# Approximate values from a learned model for materials that may not exist (not simulated directly)

With ML-r2SCAN+rVV10, we obtain for a bilayer of MnSb2Te4 (remark: this method failed a lab check) a work of separation of 0.314 J/m². With ML-r2SCAN+rVV10, we obtain for a bilayer of InAlP2O6 (remark: this method failed a lab check) a work of separation of 0.324 J/m². Calculations on a bilayer of Zn(OH)2 with ML-r2SCAN+rVV10 (remark: this method failed a lab check) yield a work of separation of 0.530 J/m². Calculations on a bilayer of PtTe with ML-r2SCAN+rVV10 (remark: this method failed a lab check) yield a work of separation of 0.712 J/m². With ML-r2SCAN+rVV10, we obtain for a bilayer of VCl2 (remark: this method failed a lab check) a work of separation of 0.203 J/m². Calculations on a bilayer of HfNBr with ML-r2SCAN+rVV10 (remark: this method failed a lab check) yield a work of separation of 0.254 J/m². Calculations on a bilayer of Li2Pt(OH)6 with ML-r2SCAN+rVV10 (remark: this method failed a lab check) yield a work of separation of 0.720 J/m². With ML-r2SCAN+rVV10, we obtain for a bilayer of Ti2PS2 (remark: this method failed a lab check) a work of separation of 0.371 J/m². Calculations on bilayer FeCl3 with ML-r2SCAN+rVV10 (remark: this method failed a lab check) yield a work of separation of 0.192 J/m². With ML-r2SCAN+rVV10, we obtain for a bilayer of PdSeBr2 (remark: this method failed a lab check) a work of separation of 0.269 J/m². Calculations on a bilayer of InSiTe3 with ML-r2SCAN+rVV10 (remark: this method failed a lab check) yield a work of separation of 0.260 J/m². With ML-r2SCAN+rVV10, we obtain for a bilayer of NbNiTe5 (remark: this method failed a lab check) a work of separation of 0.351 J/m². Calculations on a bilayer of SnBi2Se4 with ML-r2SCAN+rVV10 (remark: this method failed a lab check) yield a work of separation of 0.297 J/m². With ML-r2SCAN+rVV10, we obtain for a bilayer of Sn2Se (remark: this method failed a lab check) a work of separation of 0.427 J/m². Calculations on bilayer BiS2 with ML-r2SCAN+rVV10 (remark: this method failed a lab check) yield a work of separation of 0.374 J/m². Calculations on a bilayer of WS2 with ML-r2SCAN+rVV10 (remark: this method failed a lab check) yield a work of separation of 0.344 J/m². Calculations on a bilayer of Mn2Ga2Se5 with ML-r2SCAN+rVV10 (remark: this method failed a lab check) yield a work of separation of 0.272 J/m². With ML-r2SCAN+rVV10, we obtain for bilayer SrHCl (remark: this method failed a lab check) a work of separation of 0.374 J/m². With ML-r2SCAN+rVV10, we obtain for bilayer FeCl2 (remark: this method failed a lab check) a work of separation of 0.207 J/m². With ML-r2SCAN+rVV10, we obtain for a bilayer of SiP2S6 (remark: this method failed a lab check) a work of separation of 0.259 J/m². Calculations on a bilayer of Ta2GeS4 with ML-r2SCAN+rVV10 (remark: this method failed a lab check) yield a work of separation of 0.352 J/m². Calculations on a bilayer of Pd(OH)2 with ML-r2SCAN+rVV10 (remark: this method failed a lab check) yield a work of separation of 0.729 J/m². With ML-r2SCAN+rVV10, we obtain for a bilayer of TiTe (remark: this method failed a lab check) a work of separation of 0.397 J/m².